Compound & Space group & Method & Remark & Electronic band gap at the r2SCAN+SOC level [eV] \\
\hline
Mg2P2O7 & No. 155 & ML-r2SCAN+SOC & - & 6.38 \\
Lu3In5O12 & No. 43 & ML-r2SCAN+SOC & - & 2.07 \\
Tl5PuO6 & No. 12 & ML-r2SCAN+SOC & - & 1.10 \\
K4SiO3(NH2)2 & P21/c & ML-r2SCAN+SOC & - & 3.48 \\
K3NaGeO4 & No. 14 & ML-r2SCAN+SOC & - & 3.83 \\
La2SeOF2 & No. 99 & ML-r2SCAN+SOC & - & 2.58 \\
SrHfV2WO11 & Cc & ML-r2SCAN+SOC & - & 3.23 \\
CaCd3In2Te5Se2 & No. 164 & ML-r2SCAN+SOC & - & 0.48 \\
Mo10H12AgBr3O6 & No. 2 & ML-r2SCAN+SOC & - & 1.28 \\
KP2IO8 & No. 12 & ML-r2SCAN+SOC & - & 2.71 \\
Rb3Ba2PaS6 & No. 12 & ML-r2SCAN+SOC & - & 2.26 \\
AgLiSnO3 & No. 2 & ML-r2SCAN+SOC & - & 1.11 \\
Mg2SbO2(AsO4) & No. 63 & ML-r2SCAN+SOC & - & 3.76 \\
C6H8Cu2I2Ag2 & No. 2 & ML-r2SCAN+SOC & - & 1.82 \\
Ag2SbPS4 & No. 74 & ML-r2SCAN+SOC & - & 0.22 \\
AlSi23Ge3 & No. 176 & ML-r2SCAN+SOC & - & 0.19 \\
BiInAl2Te6 & No. 15 & ML-r2SCAN+SOC & - & 0.48 \\
RbBiBr4 & No. 15 & ML-r2SCAN+SOC & - & 2.62 \\
La2SrP10O19 & No. 5 & ML-r2SCAN+SOC & - & 3.34 \\
Gd2TeSeCl2 & No. 156 & ML-r2SCAN+SOC & - & 1.26 \\
ErS2NO8 & No. 12 & ML-r2SCAN+SOC & 4f levels left out & 4.65 \\
SrSbS2I & No. 11 & ML-r2SCAN+SOC & - & 1.95 \\
Ca15Hf3Sc2W3O33 & No. 15 & ML-r2SCAN+SOC & - & 3.29 \\
YMg3AsP2 & P-3m1 & ML-r2SCAN+SOC & - & 0.94 \\